ML-r2SCAN+rVV10 predicts that non-crystalline AlAsSeS (atomic ratio Al:As:Se:S = 27:9:30:34) (remark: a learned potential made the glass) has a material density of 3.3 g/cm^3.
ML-r2SCAN+rVV10 predicts that Y4GeSe2S (space group P2/m) has a formation energy from the elements of -2.0 eV atom⁻¹.
ML-r2SCAN+rVV10 with HSE06 band edges gives the PdBi2/single-layer GeSe junction (remark: this method failed a lab check) an n-SBH of 0.7 eV.
ML-r²SCAN gives ZnAl4ZrN6 (space group R-3m) an estimated band gap Eg of 1.7 eV.
ML-BEEF-vdW, on RPBE's structures predicts that LuAg2Te3(010) surface (space group Pnma) has a CO adsorption energy (BEEF-vdW) of -0.4 eV.
ML-HSE gives YAlN2 (space group Pna21) an estimated band gap Eg of 3.8 eV.
ML-HSE predicts that La on Ra's site in Ra7Zr(BO3)6 (space group R-3) (remark: further charges may be stable) has a (+/0) charge transition level above the VBM of 4.6 eV.
an ML model of the study of adsorption in HSE06+D4 (starting from r2SCAN's structures) predicts that In3LuSiC4(0001) surface (space group P3m1) has a HSE06-D4 Ead of H of -0.5 eV.